ML-r2SCAN+U gives Na3Y2Mo3AuO15 (space group Pbam) an ω_max of 976 cm-1.